Surrogate-model predictions

Al2O3 [C2/m], Te_O bound to a nearest-neighbour O vacancy [+2], θ-phase by ML-estimated r2SCAN → energy barrier for diffusion (excluding formation) 3.02 eV
rutile GeO2, Si at a site normally held by O with the Be interstitial as its nearest neighbour by estimated HSE06 → binding energy (positive if they attract) (Si_O(-1) + Be_i(+2) → Si_O–Be_i(+1)) 1.35 eV
monoclinic HfO2 [P21/c], nearest-neighbor pair of interstitial O and an extra, interstitial Cu atom by ML-estimated HSE06 → charge-conserving binding energy for Cu_i(+1) + O_i(-2) → Cu_i–O_i(-1) 0.92 eV
4H-SiC, Si-site Ba with an adjacent Si vacancy with charge +2 by ML-estimated r2SCAN → migration barrier 5.16 eV
hexagonal La2O3 [P-3m1], F_i defect paired with Ag substituting for La at nearest-neighbour distance by ML-HSE06 (remark: shallow levels aren't counted) → 0/-1 level, VBM-referenced 0.97 eV
Si-I, Ag on Si's site next to Al on Si's site by estimated HSE06 (remark: shallow levels aren't counted) → transition level above valence band (+1/0) 0.11 eV
wurtzite ZnO, Fe on Zn's site next to Mo on Zn's site by surrogate HSE06 → binding energy of the complex formed via Fe_Zn(0) + Mo_Zn(+1) → Fe_Zn–Mo_Zn(+1) 0.2 eV
monoclinic Ga2O3, single N interstitial as a nearest neighbour of interstitial O by estimated HSE06 (remark: shallow levels aren't counted) → -1/-3 thermodynamic level (from VBM) 3.72 eV
wurtzite GaN [P63mc], nearest-neighbor pair of a F interstitial and Y at a Ga site by ML-estimated HSE06 (remark: shallow levels aren't counted) → (0/-1) level measured from the valence band maximum 0.63 eV
BN, Ru_int with charge +1, zinc-blende by surrogate r2SCAN → migration enthalpy 1.89 eV